Al2CePd5 [I4/mmm, #139] was studied in ML-DFT-r2SCAN, where its universal elastic anisotropy (AU) equals 0.230.